Estimates for ideal, clean interfaces

When P6̄2m Yb₃Si₅(101̄1) grown on Cmcm Pd₃Te₂(010) is calculated with ML-r²SCAN+rVV10, the W_sep is 2.4 J/m^2.
We ran ML-r²SCAN+rVV10 on Pbcn W2C(010) on Fd-3m MgCu2(110) and found that its W_sep is 3.8 J/m^2.
When I41/amd Mo2N(001) on P213 CoSi(100) is calculated with ML-r²SCAN+rVV10, the W_sep is 3.9 J/m^2.
We ran ML-r²SCAN+rVV10 on R3̄m LiRhO₂(101̄4) grown on Pm3̄m CsAu(100) and found that its W_sep is 0.8 J/m^2.
When Pa3̄ RuSe₂(100) grown on P4̄m2 InGaAs₂(100) [zincblende (110)] is calculated with ML-r²SCAN+rVV10, the W_sep is 1.1 J/m^2.
We ran ML-r²SCAN+rVV10 on Pnnm NiSb2(101) on Cmcm LaRh(001) and found that its W_sep is 2.1 J/m^2.
When I4/mmm Pt₂Si(101) grown on Fd3̄m ZrMo₂(110) is calculated with ML-r²SCAN+rVV10, the W_sep is 4.2 J/m^2.
When P6₃/mmc V₂AlC(0001) grown on Fm3̄m Cu(110) is calculated with ML-r²SCAN+rVV10, the W_sep is 4.2 J/m^2.
When Pmn21 Cu2HgSiS4(010) on R-3m NaN3(11-20) is calculated with ML-r²SCAN+rVV10, the W_sep is 0.3 J/m^2.
We ran ML-r²SCAN+rVV10 on P21/c NdS2(100) on F-43m AlSb(100) and found that its W_sep is 0.7 J/m^2.
When CuPd(110) on O-ended PtCoO2(0001) (delafossite structure) is calculated with ML-r²SCAN+rVV10 (remark: this method has passed no lab check, and failed one on pairs that react), the W_sep is 2.8 J/m^2.
When Fm3̄m Cu(100) grown on P6₃/mmc Lu(101̄1) is calculated with ML-r²SCAN+rVV10, the W_sep is 3.2 J/m^2.